Output of a DFT surrogate:

| Compound | Space group | Case | Theory | Vacuum work function [eV] |
|---|---|---|---|---|
| CaErPt2Pb | P21212, #18 | (001) surface | ML-r²SCAN | 3.4 |
| Hf2TiRh3Zn3 | Pnma | (120) surface | ML-r²SCAN | 4.1 |